A fitted model's guesses for known or invented materials

ML-GW (G0W0@r2SCAN) run on Cs3GeTeS3 in C2/m finished: predicted E_g = 3.12 eV
ML-HSE06 run on CsAg2ScCl6 in R3 finished: predicted E_g = 4.25 eV